Machine-learning estimates, not calculations

GaS(0001) (P6_3/mmc) grown on In6WO12(12-3-1) (R-3) by ML-estimated r2SCAN+rVV10 → interface separation energy 0.36 J m-2
ScSi(111) (Cmcm) grown on Hf2Ge(101) (I4/mcm) by ML-estimated r2SCAN+rVV10 → interface separation energy 3.23 J m-2
Fm-3m Ag(110) on R-3m B6As(10-11) by ML-estimated r2SCAN+rVV10 (remark: this method failed a lab check: work of separation) → interface separation energy 1.68 J m-2
Co2Si(001) (Pnma) grown on ZrO2(101) (P4_2/nmc) by ML-estimated r2SCAN+rVV10 (remark: this method failed a lab check: work of separation) → interface separation energy 1.25 J m-2